compound & symmetry & system & method & remark & result \\
\hline
amorphous Ge$_{22}$Si$_{20}$As$_{12}$Te$_{46}$ & - & - & ML-r2SCAN+rVV10 & a learned potential made the glass & dens. 4.8 g/cm³ \\
Co4Ge5 & P21/m & (201) surface & ML-DFT-r2SCAN & - & workfunction 4.6 eV \\
AgPdF$_{3}$ & P-1, #2 & - & ML-DFT-r2SCAN & - & average electron effective mass 2.7 m₀ \\
interface of In$_{0.25}$Ga$_{0.75}$As$_{0.1875}$Sb$_{0.8125}$ with InP$_{0.5}$Sb$_{0.5}$, coherently strained to (001)-oriented InAs & - & - & ML-HSE06+SOC & this method failed a lab check & valence band discontinuity ΔE$_{v}$ (positive if higher in In$_{0.25}$Ga$_{0.75}$As$_{0.1875}$Sb$_{0.8125}$) 0.3 eV \\
Ca$_{2}$Mn$_{2}$C$_{3}$ & C2/m, #12 & - & ML-DFT-r2SCAN & - & estimated band gap 0.0 eV \\
amorphous 46.2HfO$_{2}$-35.5TiO$_{2}$-13Al$_{2}$O$_{3}$-5.3La$_{2}$O$_{3}$ (mol%) & - & - & ML-DFT-r2SCAN & a learned potential made the glass & zero-frequency dielectric constant 20 \\
ScAs on Si(111) & - & - & ML-r2SCAN with HSE06 band edges & this method failed a lab check & Schottky barrier Φ$_{n}$ 0.3 eV \\
P63mc AlN(10-10) on F-43m AlSb(110) & - & - & ML-r2SCAN+rVV10 & this method failed a lab check & work of separation per unit area 1.3 J/m^2 \\
Li$_{8}$P$_{2}$Se(001) surface & Immm, #71 & - & ML-r2SCAN+rVV10 & - & valence band maximum below the vacuum level 3.2 eV \\
RaSb(AsO$_{4}$)$_{2}$ & P2$_{1}$/m, #11 & - & ML-DFT-HSE06 & - & estimated band gap 1.0 eV \\
bcc tungsten & - & single germanium impurity atom & ML-DFT-r2SCAN & - & heat of solution ΔH$_{sol}$ from the pure element 1.2 eV \\
Na$_{2}$BaGeO$_{4}$ & I-42m, #121 & - & ML-DFT-r2SCAN & - & average electron effective mass 0.4 m₀ \\
MgTa$_{2}$C$_{3}$ & C2/m, #12 & - & ML-DFT-r2SCAN & - & K$_{0}$ 250 GPa \\
Mg$_{2}$ZnO$_{3}$ & Cmc2$_{1}$, #36 & C$_{\mathrm{O}}$ center & ML-r2SCAN with HSE06 band edges & further charges may be stable & (0/-) CTL above the VBM 3.3 eV \\
amorphous Si67W33 oxide & - & - & ML-r2SCAN+rVV10 & a learned potential made the glass & dens. 3.5 g/cm³ \\
La$_{2}$PdPt$_{3}$Al$_{4}$ & P-4m2, #115 & - & ML-DFT-r2SCAN & - & shear elastic modulus 23 GPa \\
Mg$_{3}$HgS$_{4}$ & P-3m1, #164 & - & ML-r2SCAN+rVV10 & - & hole mass 1.2 m₀ \\
amorphous Ge13S59P22Ga6 & - & - & ML-r2SCAN+rVV10 & a learned potential made the glass & formation energy E$_{f}$ -0.3 eV per atom \\
C$_{7}$H$_{6}$BrN$_{5}$ & P-6, #174 & - & ML-r2SCAN+rVV10 & - & estimated band gap 3.6 eV \\
Ba$_{3}$Ca$_{3}$Sn$_{2}$I$_{4}$ & C2/c, #15 & - & ML-r2SCAN+rVV10 & - & lattice contribution to the thermal conductivity at 300 K (directional average, single isotope per element, r2SCAN + BTE) 0.8 W m⁻¹ K⁻¹ \\
1L-Bi$_{2}$Te$_{3}$ supported on VSe$_{2}$ & - & - & ML-r2SCAN+rVV10 with HSE06 band edges & this method failed a lab check & Schottky barrier Φ$_{n}$ 0.0 eV \\
La$_{5}$Sn$_{3}$As & P6$_{3}$/mcm, #193 & - & ML-DFT-r2SCAN & - & shear elastic modulus 32 GPa \\
Ba$_{2}$Ca$_{3}$Zr$_{8}$Pd$_{3}$O$_{24}$(02-21) surface & P3, #143 & - & ML-DFT-r2SCAN & - & valence band maximum below the vacuum level 4.6 eV \\
P42/mnm Ti2N(210) on P63mc AlN(0001)A, fit 2 & - & - & ML-r2SCAN+rVV10 with HSE06 band edges & this method failed a lab check & Schottky barrier Φ$_{n}$ 2.5 eV \\
RaLa$_{2}$O$_{4}$ & Pnma, #62 & oxygen vacancy hopping, ion charge: -2, path: the easiest & ML-r2SCAN on a learned potential's paths & - & migration barrier 0.4 eV \\
interface of GaAs with GaAs$_{0.8125}$P$_{0.1875}$, coherently strained to (001)-oriented GaAs & - & - & ML-HSE06+SOC & this method failed a lab check & conduction band discontinuity ΔE$_{c}$ (positive if higher in GaAs$_{0.8125}$P$_{0.1875}$) 0.1 eV \\
BiAgO$_{2}$ & P2$_{1}$/m, #11 & - & ML-r2SCAN and r2SCAN+rVV10 & - & static ε$_{r}$ 21 \\
Ga$_{2}$SeO$_{2}$(100) surface & I4$_{1}$md, #109 & from the bulk band edges & ML-DFT-HSE06 & - & valence band maximum below the vacuum level 6.7 eV \\
Ba$_{2}$Be$_{2}$Sb$_{2}$O & P6$_{3}$/mmc, #194 & - & ML-r2SCAN+rVV10 & - & average electron effective mass 0.4 m₀ \\
W(110) on KCl(001) (rock salt structure) & - & - & ML-r2SCAN+rVV10 with HSE06 band edges & - & Schottky barrier Φ$_{n}$ 2.5 eV \\
amorphous Ba51Ge49 oxide & - & - & ML-r2SCAN with HSE06's shift & a learned potential made the glass; this method failed a lab check & estimated optical band gap E$_{g}$ from the Tauc plot 4.6 eV \\
YV$_{2}$Pd$_{9}$ & P4/mmm, #123 & - & ML-DFT-r2SCAN & - & estimated band gap 0.0 eV \\